Estimated by a model fitted to DFT

polar orthorhombic HfO2, single O interstitial as a nearest neighbour of a single W atom replacing Hf by ML-predicted HSE06 -> charge-conserving binding energy for W_Hf(-4) + O_i(-2) → W_Hf–O_i(-6) -0.12 eV
wurtzite GaN (space group P63mc), Li at an interstitial site next to substitutional Se on the N site by estimated HSE06 -> binding energy for E_F pinned at the valence band's top -0.35 eV
diamond cubic Si (space group Fd-3m), interstitial K next to interstitial Mn by surrogate HSE06 -> binding energy (positive if they attract) (Fermi level at the valence band's top) -0.4 eV